Predictions of a model fitted to DFT for real and hypothetical materials (not calculations).

ML-r2SCAN gives crystalline NbScN2 on amorphous HfSiO4 with 4.5 O/nm² between them (remark: a learned potential made the glass; this method failed a lab check) a metal gate effective work function of 5.02 eV. ML-r2SCAN predicts that largely disordered RhTi/a-ZrO$_2$, with 4.5 O/nm² at the interface (remark: a learned potential made the glass; this method failed a lab check) has a metal gate effective work function of 3.91 eV.